{"compound": "In0.125Al0.875As/GaAs0.75Sb0.25 on In0.6875Ga0.3125P(001)", "method": "ML-HSE06 + SOC", "remark": "this method failed a lab check", "VBO (In₀.₁₂₅Al₀.₈₇₅As − GaAs₀.₇₅Sb₀.₂₅) [eV]": -0.76}
{"compound": "ZnTe–InₓAl₁₋ₓAs (x = 0.625) heterointerface on InAs(001)", "method": "ML-HSE06 + SOC", "remark": "this method failed a lab check", "VBO (ZnTe − In₀.₆₂₅Al₀.₃₇₅As) [eV]": 0.00}
{"compound": "ZnS₁₋ₓSeₓ (x = 0.875)–GaP heterointerface on GaAs(001)", "method": "ML-HSE06 + SOC", "remark": "this method failed a lab check", "VBO (ZnS₀.₁₂₅Se₀.₈₇₅ − GaP) [eV]": -0.61}
{"compound": "AlSb–AlAs₁₋ₓSbₓ (x = 0.875) heterointerface on GaSb(001)", "method": "ML-HSE06 + SOC", "remark": "this method failed a lab check", "VBO (AlSb − AlAs₀.₁₂₅Sb₀.₈₇₅) [eV]": 0.08}
{"compound": "GaSb–In₀.₅Al₀.₅As₀.₇₅Sb₀.₂₅ heterointerface on GaAs(001)", "method": "ML-HSE06 + SOC", "remark": "this method failed a lab check", "VBO (GaSb − In₀.₅Al₀.₅As₀.₇₅Sb₀.₂₅) [eV]": 0.84}
{"compound": "AlN–InₓGa₁₋ₓN (x = 0.1875) heterointerface on GaN(0001)", "method": "ML-HSE06 + SOC", "remark": "this method failed a lab check", "VBO (AlN − In₀.₁₈₇₅Ga₀.₈₁₂₅N) [eV]": -0.76}
{"compound": "In0.4375Ga0.5625As0.5625P0.4375/Zn0.8125Mg0.1875Se on ZnTe(001)", "method": "ML-HSE06 + SOC", "remark": "this method failed a lab check", "VBO (In₀.₄₃₇₅Ga₀.₅₆₂₅As₀.₅₆₂₅P₀.₄₃₇₅ − Zn₀.₈₁₂₅Mg₀.₁₈₇₅Se) [eV]": 0.78}
{"compound": "AlₓGa₁₋ₓAs (x = 0.6875)–In₀.₁₂₅Al₀.₈₁₂₅Ga₀.₀₆₂₅As₀.₈₁₂₅P₀.₁₈₇₅ heterointerface on GaAs(001)", "method": "ML-HSE06 + SOC", "remark": "this method failed a lab check", "VBO (Al₀.₆₈₇₅Ga₀.₃₁₂₅As − In₀.₁₂₅Al₀.₈₁₂₅Ga₀.₀₆₂₅As₀.₈₁₂₅P₀.₁₈₇₅) [eV]": 0.12}
{"compound": "CdₓMg₁₋ₓSe (x = 0.125)–InAs₁₋ₓSbₓ (x = 0.1875) heterointerface on GaSb(001)", "method": "ML-HSE06 + SOC", "remark": "this method failed a lab check", "VBO (Cd₀.₁₂₅Mg₀.₈₇₅Se − InAs₀.₈₁₂₅Sb₀.₁₈₇₅) [eV]": -1.72}
{"compound": "InₓGa₁₋ₓP (x = 0.875)–InAs heterointerface on GaSb(001)", "method": "ML-HSE06 + SOC", "remark": "this method failed a lab check", "VBO (In₀.₈₇₅Ga₀.₁₂₅P − InAs) [eV]": -0.17}
{"compound": "AlₓGa₁₋ₓAs (x = 0.3125)–Al₀.₁₂₅Ga₀.₈₇₅As₀.₇₅P₀.₂₅ heterointerface on GaAs(001)", "method": "ML-HSE06 + SOC", "remark": "this method failed a lab check", "VBO (Al₀.₃₁₂₅Ga₀.₆₈₇₅As − Al₀.₁₂₅Ga₀.₈₇₅As₀.₇₅P₀.₂₅) [eV]": -0.03}
{"compound": "In0.3125Al0.6875As0.75P0.25/In0.125Ga0.875P on GaAs(001)", "method": "ML-HSE06 + SOC", "remark": "this method failed a lab check", "VBO (In₀.₃₁₂₅Al₀.₆₈₇₅As₀.₇₅P₀.₂₅ − In₀.₁₂₅Ga₀.₈₇₅P) [eV]": -0.04}
{"compound": "InₓGa₁₋ₓAs (x = 0.5625)–Cd₀.₄₃₇₅Mg₀.₅₆₂₅S₀.₄₃₇₅Se₀.₅₆₂₅ heterointerface on InP(001)", "method": "ML-HSE06 + SOC", "remark": "this method failed a lab check", "VBO (In₀.₅₆₂₅Ga₀.₄₃₇₅As − Cd₀.₄₃₇₅Mg₀.₅₆₂₅S₀.₄₃₇₅Se₀.₅₆₂₅) [eV]": 1.52}
{"compound": "Si0.75Ge0.25/Si0.34375Ge0.65625 on Si0.5Ge0.5(001)", "method": "ML-HSE06 + SOC", "remark": "this method failed a lab check", "VBO (Si₀.₇₅Ge₀.₂₅ − Si₀.₃₄₃₇₅Ge₀.₆₅₆₂₅) [eV]": -0.31}
{"compound": "InP/GaAs0.125P0.875 on AlP(001)", "method": "ML-HSE06 + SOC", "remark": "this method failed a lab check", "VBO (InP − GaAs₀.₁₂₅P₀.₈₇₅) [eV]": 0.28}
{"compound": "CdS–GaAs₁₋ₓSbₓ (x = 0.375) heterointerface on InP(001)", "method": "ML-HSE06 + SOC", "remark": "this method failed a lab check", "VBO (CdS − GaAs₀.₆₂₅Sb₀.₃₇₅) [eV]": -1.73}